Values estimated by a neural network for materials that may not exist.

compound, symmetry, functional, enthalpy of formation [eV/atom]
Pt2ZrSe4, P63/mmc, ML-r²SCAN+rVV10, -0.70
Ga2 Ge1 N4 Zn1, "I-42m, #121", ML-r²SCANh, -0.49
Cs1 N4 O2 Ta1 Ti4, "P6₃/mmc, #194", ML-r²SCAN+rVV10, -2.06
RaNi9P4O21, C2/m, ML-r²SCAN+U, -1.88